Estimates for ideal, clean interfaces

Na (110) deposited on NaCl (100) by ML-estimated r2SCAN+rVV10 (remark: this method failed a lab check: work of separation) => work of separation W_sep 0.13 J/m²
CdSnAs2 (110) deposited on LaLuO3 (100) by ML-estimated r2SCAN+rVV10 => work of separation W_sep 1.17 J/m²
Hf3Si2 (110) deposited on Fe (110) by ML-estimated r2SCAN+rVV10 => work of separation W_sep 4.26 J/m²
CaCd2Sb2 (0001) deposited on CoF2 (100) by ML-estimated r2SCAN+rVV10 => work of separation W_sep 0.51 J/m²
Tc (10-11) deposited on CuAu (110) by ML-estimated r2SCAN+rVV10 => work of separation W_sep 4.15 J/m²
CsCl (110) deposited on cubic SrZrO3 (110) by ML-estimated r2SCAN+rVV10 => work of separation W_sep 0.81 J/m²
R-3m CuInO2(01-12) on Pnma SrZnO2(001) by ML-estimated r2SCAN+rVV10 => work of separation W_sep 2.38 J/m²
Cmcm TaB(001) on P42/mnm FeGa3(111) by ML-estimated r2SCAN+rVV10 (remark: this method failed a lab check: work of separation) => work of separation W_sep 3.42 J/m²
TiAl3 (112) deposited on NiGe (011) by ML-estimated r2SCAN+rVV10 => work of separation W_sep 2.22 J/m²
MgPd (110) deposited on AcOBr (001) by ML-estimated r2SCAN+rVV10 (remark: this method failed a lab check: work of separation) => work of separation W_sep 0.25 J/m²
Nb(110) on Nb2C(01−12) (anti-CdI2 structure) by ML-estimated r2SCAN+rVV10 (remark: this method has passed no lab check, and failed one on pairs that react) => work of separation W_sep 3.69 J/m²
V3B4 (001) deposited on Pd3Sn (110) by ML-estimated r2SCAN+rVV10 => work of separation W_sep 4.37 J/m²
KI (100) deposited on SnO2 (100) by ML-estimated r2SCAN+rVV10 => work of separation W_sep 0.43 J/m²
SrAl4O7 (110) deposited on Sr2PdO3 (001) by ML-estimated r2SCAN+rVV10 => work of separation W_sep 1.48 J/m²
TmTl (110) deposited on Ru (0001) by ML-estimated r2SCAN+rVV10 => work of separation W_sep 3.42 J/m²
Pmn21 TaIrTe4(001) on R-3m Ba3Nb2O8(01-12) by ML-estimated r2SCAN+rVV10 (remark: this method failed a lab check: work of separation) => work of separation W_sep 0.36 J/m²
P6/mmm YB2(10-11) on P63/mmc MoSe2(0001) by ML-estimated r2SCAN+rVV10 (remark: this method failed a lab check: work of separation) => work of separation W_sep 0.83 J/m²
V(110) on NiGe(210) (MnP structure) by ML-estimated r2SCAN+rVV10 (remark: this method has passed no lab check, and failed one on pairs that react) => work of separation W_sep 3.84 J/m²
Fddd RuAl2(101) on Imm2 SrSi6N8(010) by ML-estimated r2SCAN+rVV10 => work of separation W_sep 2.39 J/m²
SiC (100) (F-43m) deposited on GaO2H (100) by ML-estimated r2SCAN+rVV10 => work of separation W_sep 4.46 J/m²
In (101)/LiYF4 (101) interface by ML-estimated r2SCAN+rVV10 (remark: this method failed a lab check: a work of adhesion's change between two substrates) => work of separation W_sep 0.29 J/m²
Pd (100) deposited on Bi (0001) by ML-estimated r2SCAN+rVV10 => work of separation W_sep 2.12 J/m²
BaAg5 (11-21) deposited on TiAl3 (101) by ML-estimated r2SCAN+rVV10 => work of separation W_sep 2.16 J/m²
SrGa4 (103) deposited on BeO2H2 (001) by ML-estimated r2SCAN+rVV10 (remark: this method failed a lab check: work of separation) => work of separation W_sep 0.5 J/m²
Cr (110) deposited on Sb (0001) by ML-estimated r2SCAN+rVV10 => work of separation W_sep 1.6 J/m²
Im-3m Na(110) on P4/mmm FeNi(001) by ML-estimated r2SCAN+rVV10 => work of separation W_sep 1.21 J/m²
MnTe (10-10) deposited on Ag2ZnSiS4 (010) by ML-estimated r2SCAN+rVV10 => work of separation W_sep 0.48 J/m²
Rh2P (111) deposited on MnIr (112) by ML-estimated r2SCAN+rVV10 => work of separation W_sep 3.44 J/m²
V (110)/TaC (110) interface by ML-estimated r2SCAN+rVV10 (remark: this method has passed no lab check, and failed one on pairs that react) => work of separation W_sep 5.59 J/m²
SrZrN2 (10-14) deposited on KAlF4 (001) by ML-estimated r2SCAN+rVV10 => work of separation W_sep 0.44 J/m²
Bi (0001) deposited on TiNb3O6 (10-11) by ML-estimated r2SCAN+rVV10 (remark: this method failed a lab check: work of separation) => work of separation W_sep 0.47 J/m²
InTaO4 (010) deposited on LaAsTe (001) by ML-estimated r2SCAN+rVV10 => work of separation W_sep 1.02 J/m²